Surrogate-model predictions

LaPt2(110)/PrMg(110) | ML-r2SCAN+rVV10 | work of separation 2.66 J/m²
K3OI(110)/PbS(111) | ML-r2SCAN+rVV10 | work of separation 0.94 J/m²
Cmcm Pd3Te2(110) on P4/mmm TiAlN2(110) [rock salt (100)] | ML-r2SCAN+rVV10 | work of separation 1.28 J/m²
La(001) on TaN(110) (rock salt structure) | ML-r2SCAN+rVV10 (remark: this method has passed no lab check, and failed one on pairs that react) | work of separation 3.18 J/m²
cubic La(111)/CaCO3(0001) | ML-r2SCAN+rVV10 (remark: this method failed a lab check: work of separation) | work of separation 0.89 J/m²
Cu3Al(001)/Cu3Ge(001) | ML-r2SCAN+rVV10 | work of separation 3.05 J/m²
Pnma PdSi(011) on P63/mmc Ru(10-10) | ML-r2SCAN+rVV10 | work of separation 3.86 J/m²
SrZn2P2(10-11)/NaLuS2(10-14) | ML-r2SCAN+rVV10 | work of separation 0.89 J/m²
NbSe2(0001)/ZrGe(010) | ML-r2SCAN+rVV10 | work of separation 1.48 J/m²
YTaO4(001)/CaO2(001) | ML-r2SCAN+rVV10 | work of separation 0.86 J/m²
NbC(100)/Y4C5(110) | ML-r2SCAN+rVV10 | work of separation 1.85 J/m²
YIr2(111)/MgB9N(0001) | ML-r2SCAN+rVV10 (remark: this method failed a lab check: work of separation) | work of separation 4.17 J/m²
Sc5Ge3(10-10)/Co2FeAl(110) | ML-r2SCAN+rVV10 | work of separation 3.55 J/m²
Ti5Se4(110)/Na2PtO2(001) | ML-r2SCAN+rVV10 (remark: this method failed a lab check: work of separation) | work of separation 0.57 J/m²
Mo2C(111)/Ba2OTe(001) | ML-r2SCAN+rVV10 (remark: this method failed a lab check: work of separation) | work of separation 1.17 J/m²
ζ-Fe2N-structured W2C(101)–Sn(100) interface | ML-r2SCAN+rVV10 (remark: this method has passed no lab check, and failed one on pairs that react) | work of separation 2.47 J/m²
HoRh(100)/NiAl(110) | ML-r2SCAN+rVV10 | work of separation 3.56 J/m²
Mn5Ge3(10-10)/AlF3(01-12) | ML-r2SCAN+rVV10 (remark: this method failed a lab check: work of separation) | work of separation 0.52 J/m²
Cr3C(010)/NiGe(001) | ML-r2SCAN+rVV10 | work of separation 4.22 J/m²
P63/mmc Nb2AlC(0001) on Cmcm TaB(111) | ML-r2SCAN+rVV10 | work of separation 5.45 J/m²
SrTiO3(100)/ScAuSn(100) | ML-r2SCAN+rVV10 | work of separation 1.26 J/m²
Cu2CdSnS4(103)/Ag2ZnSnS4(103) | ML-r2SCAN+rVV10 | work of separation 1.02 J/m²
ZnWO4(010)/GaBO3(10-11) | ML-r2SCAN+rVV10 | work of separation 0.9 J/m²
Ti5Si3(10-10)/Cu2GeS3(010) | ML-r2SCAN+rVV10 (remark: this method failed a lab check: work of separation) | work of separation 3.18 J/m²